Learned estimates of DFT results for materials that may not exist (not first-principles results):

Compound & Symmetry & System & Functional & Remark & Result \\
\hline
CaLaCuSeS$_2$ & Cmcm & Al atom occupying a Se lattice site, in the growth environment that most promotes this defect & ML-r2SCAN with HSE06 band edges & further charges may be stable & formation energy (charge +1, Fermi level at VBM) 2.81 eV \\
LuOBr & P1 & - & ML-r2SCAN and r2SCAN+rVV10 & - & refractive index (RI) 1.96 \\
RbLi2VTeS3 & Cm & Hf on V's site & ML-HSE06 hybrid DFT & further charges may be stable & donor ionization energy (+/0) 1.64 eV \\
MgNiTiSn & F$\bar{4}$3m & - & ML-r2SCAN meta-GGA & - & Q$_{LSP}$ (−ε′/ε″) at 633 nm 0.00 \\